Learned estimates of DFT results for known or invented materials:

formula; space group; functional; m_h* [m0]
MgAl2Si10O24; P1, #1; ML-r²SCAN; 11.8
SrZn2BeO4; I-42m, #121; ML-r²SCAN; 1.66
Ba2CaV2O8; R-3m; ML-r²SCAN; 3.15
K2SnO2; Immm, #71; ML-r²SCAN; 1.23
AlZnAsPb2Se7; P1, #1; ML-r2SCAN+rVV10; 0.96
CsYHgTe3; Cmcm, #63; ML-r2SCAN+rVV10; 0.44
BaLa3FeS8; C2/m; ML-r2SCAN+U; 1.70
FrK3Cl4; Cmmm, #65; ML-r2SCAN+rVV10; 3.13